Output of a DFT surrogate (not simulated directly).

Bi<sub>8</sub>PbSe in Imm2 by ML-r2SCAN+rVV10 → formation energy per atom -0.06 eV atom⁻¹
CdZnSr<sub>4</sub>Ra<sub>4</sub>Se<sub>10</sub> in Cm by ML-r2SCAN+rVV10 → estimated band gap 2.17 eV
VPd<sub>2</sub>F<sub>7</sub> in P4<sub>2</sub>/mnm, neutral Va<sub>F</sub> center, F-rich regime by ML-r2SCAN+U → ΔE<sub>f</sub> 4.02 eV
Dy₂NiGe₆ in P4/mmm, No. 123, (001) surface by ML-RPBE → OH adsorption energy using the revised PBE functional of Hammer, Hansen and Nørskov -0.73 eV
TiBa<sub>12</sub>Sb<sub>2</sub>As<sub>4</sub>P<sub>2</sub> in Imm2 by ML-r2SCAN+rVV10 (remark: without LO-TO splitting) → top zone-centre optical mode 261 cm-1
Suzuki phase CdNa<sub>6</sub>Cl<sub>8</sub>, O<sub>Cl</sub> center by ML-DD-RSH-CAM (remark: further charges may be stable) → E(+1/0) - E<sub>VBM</sub> 3.48 eV
InP with an a-Al<sub>0.5</sub>Ta<sub>0.5</sub>O<sub>1.45</sub>N<sub>0.36</sub> overlayer by ML-r2SCAN with hybrid band edges (remark: a learned potential made the glass; this method failed a lab check) → ΔE<sub>c</sub> (insulator relative to the semiconductor) 1.89 eV
R-3m RbHoS2(0001) on C2/c SrGa4O7(110), fit 2 by ML-r2SCAN+rVV10 with HSE06 band edges (remark: 4f levels left out) → valence-band offset (film minus the substrate) 3.44 eV
amorphous In<sub>0.73</sub>Bi<sub>0.27</sub>O<sub>1.5</sub> by ML-r2SCAN+rVV10 (remark: a learned potential made the glass) → E-modulus 78 GPa
iridium in Fm-3m, dilute solid solution of platinum by ML-r2SCAN meta-GGA → solution energy relative to the elemental solute 0.26 eV
CaSc2S4 in Pnma by ML-r2SCAN meta-GGA → estimated band gap 1.65 eV
CsFeOF2 in P63/mmc by ML-r2SCAN+U → estimated band gap 2.79 eV